Estimates, from a fitted model

For each compound: ML-estimated Debye temperature [K]; ML-estimated highest phonon frequency ω_max [cm⁻¹]; ML-estimated mean atomic volume [Å³]; ML-estimated thermal conductivity [W/(m K)]
Co$_{1.88}$Mn$_{1.12}$Ga, 379 274 12.03 16
Au$_{2}$In, 157 152 18.60 42
BaCo2Sb2, 247 241 22.9 11
Tl$_{7}$Sb$_{8}$Rh$_{9}$ (Fm$\bar{3}$m), 202 219 20.9 11
YSrCoO$_{4}$, 449 664 12.66 3.1
HfSiCo$_{2}$, 406 305 12.99 20
CuIn0.5Tl0.5Se2, 207 215 24.7 2.1
Co$_{1.17}$Fe$_{0.08}$Ge (P2$_{1}$3), 410 329 12.59 3.9
Ti2Sb (Fd-3m), 265 301 18.43 9
LiLaTe$_{2}$, 195 225 30.8 1.3
MgAg$_{2}$SiSe$_{4}$, 197 426 24.5 0.40
MgSb (Pbca), 248 247 27.2 2.9
SrZr$_{2}$Se$_{5}$, 230 251 25.3 1.2
NiSe$_{0.02}$S$_{0.98}$ (Fm$\bar{3}$m), 384 332 13.93 11
Sb$_{5}$SnB$_{2}$, 234 507 22.9 12
Mo$_{1.4}$Ru$_{0.6}$, 394 283 14.98 19
Na$_{2}$CuAs, 271 263 21.1 2.0
YbOs$_{3}$B$_{2}$, 318 621 13.13 14
TeMoS, 260 427 21.0 17
Ga$_{5}$Sb$_{2}$, 233 209 23.3 13
PtRbNa, 161 212 28.3 1.9
NaSr$_{3}$Ru$_{4}$O$_{12}$, 442 690 12.18 2.2
Mg$_{9}$Sn$_{3}$N$_{2}$, 393 387 18.70 9
LaNb$_{4}$As$_{12}$, 374 304 19.08 3.2
La$_{3}$V$_{4}$Sn$_{13}$, 241 228 23.5 1.7
KYSe$_{2}$, 256 198 28.6 3.2
Hf$_{2}$Ru$_{2.92}$Ir$_{0.08}$Sb$_{2}$, 325 244 17.57 4.6
Cr$_{2}$SiS$_{4}$ (Fd$\bar{3}$m), 369 524 17.83 1.9
SnBiMoO6, 361 804 13.39 2.6
Mo$_{5}$Si$_{1.44}$P$_{1.56}$, 399 492 14.16 14
Nd$_{2}$Si$_{5}$Ni$_{3}$, 455 400 15.72 19
CsMnAl$_{4}$, 308 364 22.6 6.8